A fitted model's guesses for real and hypothetical materials (not calculations)

We ran ML-HSE06 + spin-orbit coupling on the junction between Zn₀.₈₁₂₅Cd₀.₁₈₇₅S₀.₆₂₅Te₀.₃₇₅ and Zn₀.₂₅Cd₀.₇₅S (substrate: Ge(110)) (remark: this method failed a lab check) and found that its conduction band discontinuity ΔEc (positive if higher in Zn₀.₂₅Cd₀.₇₅S) is -0.53 eV.
When the junction between AlAs and AlAs (substrate: GaAs(001)) is calculated with ML-HSE06 + spin-orbit coupling (remark: this method failed a lab check), the valence band discontinuity ΔEv (positive if higher in the first layer) is 0.00 eV.
We ran ML-r2SCAN meta-GGA on the aluminum–tin anti-site defect pair in Sn₂Ir₉Al (No. 2) (charge: 0) and found that its formation energy of a close antisite pair is -0.30 eV.
When the junction between Zn₀.₄₃₇₅Cd₀.₅₆₂₅Se and Hg₀.₃₇₅Zn₀.₆₂₅S₀.₃₁₂₅Te₀.₆₈₇₅ (substrate: InP(001)) is calculated with ML-HSE06 + spin-orbit coupling (remark: this method failed a lab check), the valence band discontinuity ΔEv (positive if higher in Zn₀.₄₃₇₅Cd₀.₅₆₂₅Se) is -0.86 eV.
When UPr₃O₆Cl₃ (No. 176) is calculated with ML-HSE06 hybrid DFT (remark: 4f levels left out), the predicted band gap is 2.96 eV.
When La4Nd2Ge5Sb2Rh7 (P21/m) is calculated with ML-r2SCAN meta-GGA, the intraband plasma frequency is 2.57 eV.
When HfSiNi₄O₈ (No. 42) is calculated with ML-r²SCAN+U, the heat of formation is -2.13 eV/atom.
When ML MoS₂ contacted by In(101) is calculated with ML-r²SCAN+rVV10 with HSE06 band edges (remark: this method failed a lab check), the electron injection barrier is 0.24 eV.
When the (001) surface of Th₂Zn₆Y₂O₆S₇ (No. 115) is calculated with ML-r2SCAN meta-GGA, the VBM depth below vacuum is 5.98 eV.
We ran ML-r2SCAN meta-GGA on KBaPrTeS2 (Cmcm) and found that its hole effective mass is 0.79 m_0.
When Zn-site Tm in ZnSbS₂Cl (No. 62) is calculated with ML-r²SCAN with HSE06 band edges (remark: further charges may be stable; 4f levels left out), the trap level Et − Ev (+/0) is 2.39 eV.
We ran ML-r²SCAN+rVV10 on the (041) surface of tricobalt boride (No. 63) and found that its work function is 4.88 eV.
When Be2Mg2Te3S (Cmcm) is calculated with ML-HSE06+D3, the heat of formation is -0.81 eV/atom.
When Y-site Zr in YNa₂KSi₆O₁₅ (No. 74) is calculated with ML-HSE06 hybrid DFT (remark: further charges may be stable), the trap level Et − Ev (+/0) is 5.64 eV.
We ran ML-r2SCAN meta-GGA on the (001) surface of Ni₁₀ScLa (No. 47) and found that its ΔE_H* (r2SCAN) is -0.90 eV.
We ran ML-r²SCAN+rVV10 on Cs3Ga3Te6As4Se6 (P-1) and found that its heat of formation is -0.58 eV/atom.
We ran ML-r²SCAN+U on the tungsten–tantalum anti-site defect pair in WTaCaO₆ (No. 102) (charge: 0) and found that its formation energy of a close antisite pair is -0.16 eV.
We ran ML-r²SCAN+rVV10 on Sr2HgS3 (I4/mmm) and found that its me* is 0.251 m_0.
We ran ML-r2SCAN meta-GGA on Ru₅MnTi₄ (No. 123) and found that its modulus of rigidity is 113 GPa.
We ran ML-r²SCAN+rVV10 on arsenic-antimony-tellurium glass (29 at.% As, 32 at.% Sb and 39 at.% Te) (remark: a learned potential made the glass) and found that its Young's modulus of elasticity is 23.8 GPa.
We ran ML-r2SCAN meta-GGA on a neutral vacancy on the O sublattice in K₅As₆P₉O₄₀ (No. 62) (O-rich regime) and found that its formation energy E_f is 1.41 eV.
We ran ML-HSE06 + spin-orbit coupling on the junction between In₀.₃₁₂₅Ga₀.₆₈₇₅As₀.₂₅Sb₀.₇₅ and Al₀.₈₁₂₅Ga₀.₁₈₇₅As (substrate: Al₀.₁₈₇₅Ga₀.₈₁₂₅Sb(110)) (remark: this method failed a lab check) and found that its valence band discontinuity ΔEv (positive if higher in In₀.₃₁₂₅Ga₀.₆₈₇₅As₀.₂₅Sb₀.₇₅) is 0.67 eV.
We ran ML-r2SCAN meta-GGA on the (010) surface of Tc₂BaGeS₄ (No. 23) and found that its VBM depth below vacuum is 4.51 eV.
When Ca3Co4In (P4/mmm) is calculated with ML-r2SCAN meta-GGA, the intraband plasma frequency is 3.13 eV.